# ML estimates for possibly hypothetical materials (not first-principles results)

Task: estimate the ML-r²SCAN result for the (010) surface of LaHfSb3 (Imma).
Answer: surface energy σ 0.68 J/m^2

Q: What does ML-r²SCAN give for the (110) ZnIrNb surface (F-43m, #216)?
A: The surface energy σ is 1.78 J/m^2.